Formula; Symmetry; Case; Functional; Remark; Result
Na3Hf2ZrB3O12; I-4; -; ML-r²SCANh; -; E_form -3.02 eV/atom
amorphous Te56Se25As13Si6; -; -; an ML model of a learned potential; -; mass per unit volume 5.01 g/cm3
CrMg4H4; I4/mmm; -; ML-GGA-PBEsol; -; estimated E_gap 0.00 eV
Mg4Pt2Cu; R-3m; neutral Cu vacancy (VCu), Cu-rich chemical potentials; ML-r²SCAN; -; formation energy 0.32 eV
YGa6 on Si(110); -; -; ML-r²SCAN; -; interfacial energy 0.50 J m-2
CaxPb1−xZrO3 (x = 0.5)/LaAlxSc1−xO3 (x = 0.5) interface, coherently strained to (001)-oriented Ba0.5Sr0.5Zr0.75Hf0.25O3; -; -; an ML model of a dielectric-dependent hybrid + SOC; this method failed a lab check; CBM of LaAl0.5Sc0.5O3 relative to Ca0.5Pb0.5ZrO3 0.78 eV
amorphous Se46S28Sb26; -; -; ML-r²SCAN with HSE06's shift; "a learned potential made the glass; this method failed a lab check"; estimated Tauc optical gap 1.43 eV
MgVP; Pnma; -; ML-r²SCAN; -; estimated E_gap 0.00 eV
monolayer ZrNCl on Ir(100); -; -; ML-r²SCAN+rVV10; -; unrelaxed work of adhesion 0.42 J m-2
YSc2N; Cmcm; -; ML-r²SCAN+rVV10; -; estimated E_gap 0.00 eV
Na6U3Co2Sn2F32; P6_3/m; T = 300 K; ML-r²SCAN+U; -; lattice thermal conductivity κl in the absence of isotopic disorder 0.93 W/(m·K)
ZnO/AlxGa1−xN (x = 0.0625) interface, coherently strained to (0001)-oriented GaN; -; -; ML-HSE06 + SOC; this method failed a lab check; CBM of Al0.0625Ga0.9375N relative to ZnO 0.43 eV